Estimated by a model fitted to DFT

film of RhSi (110) (P213) on Dy (10-10) (P63/mmc)
functional: estimated r2SCAN+rVV10
separation work: 3.37 J m⁻²

film of AuZn (100) (Pm-3m) on CuSbS2 (001) (Pnma)
functional: estimated r2SCAN+rVV10
remark: this method failed a lab check: work of separation
separation work: 1.16 J m⁻²

film of IrGe (101) (Pnma) on AuSn (10-10) (P63/mmc)
functional: estimated r2SCAN+rVV10
separation work: 1.99 J m⁻²

film of MoB2 (10-14) (R-3m) on Li3Sb (111) (Fm-3m)
functional: estimated r2SCAN+rVV10
remark: this method failed a lab check: work of separation
separation work: 1.53 J m⁻²

Pd (111) coating on B-ended aluminium diboride-type VB2 (0001)
functional: estimated r2SCAN+rVV10
remark: this method has passed no lab check, and failed one on pairs that react
ideal work of separation (W_sep): 4.14 J m⁻²

film of KBr (100) (Fm-3m) on In2O3 (100) (Ia-3)
functional: estimated r2SCAN+rVV10
separation work: 0.92 J m⁻²

film of Ti3B4 (001) (Immm) on ScAuSn (110) (F-43m)
functional: estimated r2SCAN+rVV10
remark: this method failed a lab check: work of separation
separation work: 2.63 J m⁻²

film of Cu3Al (021) (Pmmn) on NiB (010) (Cmcm)
functional: estimated r2SCAN+rVV10
separation work: 2.82 J m⁻²

Fe (110) coating on B-ended CuAl2-type W2B (001)
functional: estimated r2SCAN+rVV10
remark: this method has passed no lab check, and failed one on pairs that react
ideal work of separation (W_sep): 4.73 J m⁻²

Fm-3m Pt(100) on F-43m InSb(110)
functional: estimated r2SCAN+rVV10
remark: this method failed a lab check: work of separation
separation work: 3.12 J m⁻²

film of MgAl2O4 (110) (Fd-3m) on CsPbBr3 (110) (Pm-3m)
functional: estimated r2SCAN+rVV10
separation work: 0.66 J m⁻²

film of MnPt (001) (P4/mmm) on ZrAl3 (101) (I4/mmm)
functional: estimated r2SCAN+rVV10
separation work: 3.45 J m⁻²

film of TiAlN2 (001) (P4/mmm) [rock salt (100)] on LaRh (010) (Cmcm)
functional: estimated r2SCAN+rVV10
separation work: 2.11 J m⁻²

film of ZnO (0001)B (P63mc) on K3P (10-10) (P63/mmc)
functional: estimated r2SCAN+rVV10
separation work: 1.51 J m⁻²

film of SiC (110) (F-43m) on Na3OCl (100) (Pm-3m)
functional: estimated r2SCAN+rVV10
separation work: 2.54 J m⁻²

film of CrB4 (001) (Pnnm) on SrMg2N2 (10-11) (P-3m1)
functional: estimated r2SCAN+rVV10
remark: this method failed a lab check: work of separation
separation work: 1.53 J m⁻²

film of MoC (10-10) (P-6m2) on AgLaOS (001) (P4/nmm)
functional: estimated r2SCAN+rVV10
remark: this method failed a lab check: work of separation
separation work: 1.9 J m⁻²

Pm-3m NbO(110) on Fm-3m RbI(110)
functional: estimated r2SCAN+rVV10
remark: this method failed a lab check: work of separation
separation work: 0.54 J m⁻²

film of CaSnO3 (10-14) (R-3) on Si3Ge (110) (P-4m2) [diamond structure (100)]
functional: estimated r2SCAN+rVV10
separation work: 1.54 J m⁻²

film of OsSi (110) (P213) on BaS3 (001) (P-421m)
functional: estimated r2SCAN+rVV10
separation work: 1.7 J m⁻²

film of NdHg (110) (Pm-3m) on Ti2AlN (0001) (P63/mmc)
functional: estimated r2SCAN+rVV10
separation work: 2.9 J m⁻²

film of TiSi (110) (Pnma) on ZrSi (010) (Cmcm)
functional: estimated r2SCAN+rVV10
separation work: 2.31 J m⁻²

film of Ba3SnO (111) (Pm-3m) on LuTaO4 (010) (P2/c)
functional: estimated r2SCAN+rVV10
remark: this method failed a lab check: work of separation
separation work: 1.05 J m⁻²

film of TiAl (101) (P4/mmm) on W (100) (Pm-3n)
functional: estimated r2SCAN+rVV10
separation work: 4.8 J m⁻²

film of NbIr3 (110) (Pm-3m) on SrTl (100) (Pm-3m)
functional: estimated r2SCAN+rVV10
separation work: 3.28 J m⁻²

film of Cs (110) (Im-3m) on BaSiN2 (010) (Cmce)
functional: estimated r2SCAN+rVV10
remark: this method failed a lab check: work of separation
separation work: 0.26 J m⁻²

film of AlO2H (100) (Pnma) on AuBr (001) (P42/ncm)
functional: estimated r2SCAN+rVV10
separation work: 0.23 J m⁻²

film of ZrSiSe (001) (P4/nmm) on C (110) (Fd-3m)
functional: estimated r2SCAN+rVV10
remark: this method failed a lab check: work of separation
separation work: 1.23 J m⁻²

film of HfB12 (111) (Fm-3m) on Os (10-10) (P63/mmc)
functional: estimated r2SCAN+rVV10
separation work: 5.96 J m⁻²

Im-3m W(100) on Pm-3m HfRu(110)
functional: estimated r2SCAN+rVV10
separation work: 5.28 J m⁻²

TiN(001) on ZrO2-ended BaZrO3(001) (cubic perovskite structure)
functional: estimated r2SCAN+rVV10
remark: this method failed a lab check: a work of adhesion's change between two substrates
ideal work of separation (W_sep): 1.01 J m⁻²

film of VH2 (110) (Fm-3m) on Cu6Sn5 (100) (C2/c)
functional: estimated r2SCAN+rVV10
separation work: 1.84 J m⁻²